Surrogate-model predictions

| Formula | Space group | Case | Theory | Remark | Result |
|---|---|---|---|---|---|
| HfSiO4 (hafnium(IV) silicate) | #141 | W_Hf-W_Hf associate | ML-predicted HSE | - | pair binding energy (energy released on pairing) for EF at the VBM -1.3 eV |
| ZrO2 | P42/nmc | Sn migration by the interstitial mechanism, tetragonal, charge +4 | estimated r²SCAN | - | migration barrier 2.62 eV |
| zinc blende gallium(III) arsenide | - | complex formed by a Ga self-interstitial and a Br dopant on an As site | ML-predicted HSE | shallow levels aren't counted | (+/0) thermodynamic transition level below the conduction band edge 0 eV |
| monoclinic HfO2 | P21/c | Ti on Hf's site next to interstitial Co | estimated HSE | shallow levels aren't counted | (3+/2+) thermodynamic transition level above the valence band edge 1.46 eV |
| 3C-SiC | F-43m | Ge on Si's site next to P on C's site | estimated HSE | - | pair binding energy (energy released on pairing) for Ge_Si^0 + P_C^+ -> (Ge_Si–P_C)^+ -0.05 eV |
| α-tin(II) oxide | #129 | Mg_Sn-Ti_Sn associate | ML-predicted HSE | - | pair binding energy (energy released on pairing) for Mg_Sn^2- + Ti_Sn^0 -> (Mg_Sn–Ti_Sn)^2- -0.02 eV |
| sinoite (disilicon dinitride oxide) | - | Ba_Si-Zr_Si associate | ML-estimated HSE | shallow levels aren't counted | (0/-) thermodynamic transition level below the conduction band edge 4.25 eV |
| hexagonal La2O3 | P-3m1 | Lu on La's site next to interstitial Cu | surrogate HSE | shallow levels aren't counted | (3+/2+) thermodynamic transition level above the valence band edge 0.46 eV |